Mn4Ni4Sc3 (space group Immm, #71); ML-r²SCAN; resistivity ρ at 300 K 60 micro-ohm cm
UCl4Br (space group I4/m, #87); ML-r²SCAN+rVV10; average electron effective mass 12 m_0
Sc2Sm2TeSe2S3 (space group Pna2_1, #33); ML-GW (G0W0@r²SCAN) (remark: 4f levels left out); estimated band gap 2.2 eV
InIr5Ti4 (space group P4/mmm, #123); ML-r²SCAN; resistivity ρ at 300 K 34 micro-ohm cm
Sr3Al2As4 (space group C2/c), Li on Sr's site; ML-HSE06 (remark: further charges may be stable); trap level E_t − E_v (0/+) 0.0 eV
AuLaBaTeSe2 (space group Cmcm, #63), zirconium-on-lanthanum substitution (ZrLa); ML-r²SCAN+rVV10 with HSE06 band edges (remark: further charges may be stable); trap level E_t − E_v (0/+) 1.2 eV
RuTi2B2(201) slab (space group P4/mbm, #127); ML-r²SCAN; work function 4.4 eV
Y4SrSb4Te (space group I4/m, #87); ML-r²SCAN; estimated band gap 0.0 eV